Machine-learning estimates, not calculations

Q: What does surrogate r²SCAN+rVV10 give for the Cu$_3$Au (111)–Nb$_2$C (01$\bar{1}$1) interface (remark: this method has passed no lab check, and failed one on pairs that react)?
A: The separation work is 3.05 J m⁻².

Task: estimate the surrogate r²SCAN+rVV10 result for a hexagonal MoC (10$\bar{1}$1)/hexagonal CdSe (11$\bar{2}$0) stack (remark: this method failed a lab check: work of separation).
Answer: ideal work of separation (W$_{sep}$) 1.58 J m⁻²